Estimated by a model fitted to DFT

surrogate r2SCAN+rVV10 run on tetragonal BaSrTi₂O₆ (100) [perovskite (110)] on orthorhombic Bi₂GeO₅ (110) finished: work of separation = 1.1 J/m²
surrogate r2SCAN+rVV10 run on P4/mmm CuAu(101) on I4/mmm ZrH2(101) finished: work of separation = 2.3 J/m²
surrogate r2SCAN+rVV10 run on c-BN (110) on rhombohedral RbLaO₂ (101̄4) finished: work of separation = 1.4 J/m²
surrogate r2SCAN+rVV10 run on cubic NbC (100) on tetragonal WSi₂ (110) finished: work of separation = 2.7 J/m²
surrogate r2SCAN+rVV10 run on cubic BaSe (100) on rhombohedral ScAlCO (011̄2) finished: work of separation = 0.5 J/m²
surrogate r2SCAN+rVV10 run on orthorhombic Ir₂Si (001) on ilmenite-type CaSnO₃ (101̄4) (remark: this method failed a lab check: work of separation) finished: work of separation = 1.9 J/m²
surrogate r2SCAN+rVV10 run on hexagonal Pt₂B (0001) on L12 ScRh₃ (110) finished: work of separation = 3.7 J/m²
surrogate r2SCAN+rVV10 run on cubic TaIr₃ (110) on tetragonal Mn₂Au (001) finished: work of separation = 4.8 J/m²